Crystal; Symmetry; Case; Functional; Remark; Charge-state transition level (0/+) referenced to the VBM [eV]
ZnSrAsF; P4/nmm; lanthanum-for-strontium substitution; ML-HSE06; further charges may be stable; 1.43
GaAlP2; P3m1; interstitial Al; ML-DD-RSH-CAM; further charges may be stable; 2.30
cubic aluminium trifluoride; -; silicon-for-aluminum substitution; ML-r2SCAN with HSE06 band edges; further charges may be stable; 7.83
Al2SnB2O6F2; I41/amd; chlorine-for-oxygen substitution; ML-DD-RSH-CAM; further charges may be stable; 4.97
TiCaSe2; R-3m; interstitial titanium; ML-HSE06; further charges may be stable; 1.21
Ti5Na8O14; P-1; nitrogen-for-oxygen substitution; ML-HSE06; further charges may be stable; 1.37
ScNbO4; P2/c; Cl on O's site; ML-r2SCAN with HSE06 band edges; further charges may be stable; 4.13
RhP10; P-1; phosphorus vacancy defect; ML-HSE06; further charges may be stable; 0.25
iron trigallide; P42/mnm; tin-for-gallium substitution; ML-r2SCAN with HSE06 band edges; further charges may be stable; 0.83
Cd2GeSiP4; I-4; In on Cd's site; ML-HSE06; further charges may be stable; 2.03
HfRaF6; R-3m; barium-for-fluorine substitution; ML-HSE06; further charges may be stable; 7.56
lanthanum calcium oxoborate; Cm; nitrogen-for-oxygen substitution; ML-r2SCAN with HSE06 band edges; further charges may be stable; 0.75
Cd3(AsO4)2; P21/c; Mo on As's site; ML-r2SCAN with HSE06 band edges; further charges may be stable; 3.45
NaKTe; Pnma; neodymium-for-sodium substitution; ML-HSE06; "further charges may be stable; 4f levels left out"; 2.83
ZnRh2O4; Fd-3m; V on Rh's site; ML-r2SCAN with HSE06 band edges; further charges may be stable; 1.17
gadolinium sesquioxide; Fdd2; neodymium-for-gadolinium substitution; ML-HSE06; "further charges may be stable; 4f levels left out"; 0.49